Within ML-r²SCAN, trigonal Nb7Ge3N6 (P-31m) is found to have a Young's modulus of 236 GPa. orthorhombic Nb6Mn5Ga (Immm) was studied in ML-r²SCAN, where its daylight through a 10 nm film equals 12.3 %. VCr5In2Sn3 (Imm2) was studied in ML-r²SCAN, where its absorption of a small sphere in water (700 to 1350 nm) equals 4.23 μm²/μm³. Sc3MoNi2 (P4/mmm) was studied in ML-r²SCAN, where its longitudinal sound speed equals 5.43 km/s. Within ML-r2SCAN+U, BaY2FeO6 (R3) is found to have a longitudinal sound speed of 5.83 km/s. Within ML-r2SCAN+rVV10, La(111) on Mo-ended SrMoO3(001) (cubic perovskite structure) (remark: this method failed a lab check) is found to have a work of adhesion (at most twice the metal's surface energy) of 1.77 J/m². Within ML-r²SCAN, tetragonal ScAsSe (I4/mmm) is found to have an absorption of a small sphere in water (700 to 1350 nm) of 5.42 μm²/μm³. tetragonal SrCaTe2 (I4_1/amd) was studied in ML-r2SCAN with spin–orbit coupling, where its conduction spin splitting coefficient α equals 0.0000 eV Å. Within ML-r²SCAN, ZrNiPt2 (P4/mmm) is found to have a least unscreened plasma energy over polarisations of 2.37 eV. Within ML-r²SCAN, tetragonal Mo2TcSi (P4_2/n) is found to have a formation energy with spin-orbit coupling of -0.27 eV/atom. monoclinic Ca2EuN2 (C2/m) was studied in ML-r2SCAN+U, where its density equals 4.37 g/cm³. monoclinic La4Ti2SO9 (C2/m) was studied in ML-HSE, where its electronic polarisability equals 34.9 Å³ per formula unit.